Learned estimates of DFT results for materials that may not exist:

ML-r²SCAN predicts that Ac5Mn30Se16S24 in P-1 has a modulus of elasticity in shear of 28 GPa.

ML-r²SCAN predicts that Ca2Mn7O32PtSr14 in P-1 has a modulus of elasticity in shear of 71 GPa.